Neural-network predictions for possibly hypothetical materials (not simulated directly)

Crystal, Symmetry, Theory, Direct absorption edge (α = 1 μm⁻¹) [eV]
tetragonal Cr3Cs4F22Mn3Rb3, I4/mmm, ML-r²SCAN+U shifted to the HSE06 gap, 4.60
triclinic O24P6Sb3Ti, P1, ML-r²SCAN+U shifted to the HSE06 gap, 1.69
triclinic ClHf5O29YZr9, P1, ML-r²SCAN shifted to the HSE06 gap, 5.59
Rb10Li6Mg3I4O9, I4/mmm, ML-r²SCAN shifted to the HSE06 gap, 4.25
monoclinic BaI4Yb, P2/m, ML-r²SCAN+rVV10 shifted to the HSE06 gap, 2.95
monoclinic Ac11Cr3Ga2O33Sc6, P21/m, ML-r²SCAN+U shifted to the HSE06 gap, 4.91
tetragonal CuGaMoO5, P4/nmm, ML-r²SCAN shifted to the HSE06 gap, 2.33
orthorhombic AuCs2PS4, Pbcm, ML-r²SCAN shifted to the HSE06 gap, 3.30
monoclinic AgInTe8Tl4, C2, ML-r²SCAN+rVV10 shifted to the HSE06 gap, 0.92
triclinic Ge7La7Rb7S29Se5, P1, ML-r²SCAN+rVV10 shifted to the HSE06 gap, 2.80
trigonal lead metatantalate, P-3m1, ML-r²SCAN shifted to the HSE06 gap, 4.62
monoclinic Cu2Fe5Li6O24Sc4Ti3, Cm, ML-r²SCAN+U shifted to the HSE06 gap, 2.37
monoclinic Cr4FeO8Sr, Cm, ML-r²SCAN+U shifted to the HSE06 gap, 2.70
trigonal BNbO5Pb, P3121, ML-r²SCAN shifted to the HSE06 gap + spin-orbit coupling, 4.34
tetragonal HoLaS5Te4Y4, P-4, ML-r²SCAN+rVV10 shifted to the HSE06 gap, 2.17
orthorhombic AlCdSe4Y, Imma, ML-r²SCAN+rVV10 shifted to the HSE06 gap, 1.65